Cmcm Nb2B3 (010)/P4/nmm WO3 (001); ML-r2SCAN+rVV10 with HSE06 band edges (remark: this method failed a lab check); n-type Schottky barrier: -0.91 eV
Se53Ta35Ge12 glass; ML-r2SCAN with HSE06's shift (remark: a learned potential made the glass; this method failed a lab check); estimated Tauc optical gap: 2.01 eV
Ag1 Ba1 S3 Sc1 (Cmcm); ML-r2SCANh; low-frequency dielectric constant: 20.1
Si0.8Y0.2O1.65N0.16 glass; an ML model of a learned potential; mass density ρm: 2.88 g cm⁻³
P21/c Pd7Se2 (001) on top of Fm-3m NaCl (100); ML-r2SCAN+rVV10 (remark: this method failed a lab check); work of interfacial separation: 0.61 J m⁻²
Cs3 Rb3 Se8 Ta2 (P1); ML-r2SCAN and r2SCAN+rVV10; low-frequency dielectric constant: 6.7
CaSnO3 (R-3); ML-r2SCAN, quasi-harmonic to first order; r2SCAN-calculated average linear thermal expansivity at room temperature: 6.8 ×10⁻⁶ K⁻¹
Eu1 H3 Ir1 Na1 O3(110) (F-43m); ML-r2SCAN+rVV10; surface formation energy: 0.91 J m⁻²